| crystal | space group | theory | E_coh [eV per atom] |
|---|---|---|---|
| Sc2Zn16Sn | R3m, No. 160 | ML-r2SCAN | 1.99 |
| Ba2Ca3Rh9P7 | P-6, No. 174 | ML-r2SCAN | 4.93 |
| Nd8MgZnNi | P2/m | ML-r2SCAN | 3.78 |
| La3CoN4 | C2/m, No. 12 | ML-r2SCAN | 5.60 |
| Na2TeO4 (sodium tellurate(VI)) | P31, No. 144 | ML-r2SCAN+rVV10 | 3.88 |
| Ca2YIn2 | P4/mbm, No. 127 | ML-r2SCAN | 3.11 |
| RaSr2HfIn2Ag2S9 | I222, No. 23 | ML-r2SCAN+rVV10 | 4.45 |
| BaBAsS4 | Pnma, No. 62 | ML-r2SCAN+rVV10 | 4.44 |
| Zr6U8Zn4GaS20 | I-4m2, No. 119 | ML-r2SCAN | 5.32 |
| Zr2(CN2)N2 | P21/c | ML-r2SCAN | 6.66 |
| Ca5Al5Sb | P-6m2 | ML-r2SCAN | 3.28 |
| Nb4Ga12Ir3 | R-3, No. 148 | ML-r2SCAN | 4.63 |